Estimates, from a fitted model

In addition, the ML-estimated bulk modulus B of GaH₆Li₃ is 26.5 GPa.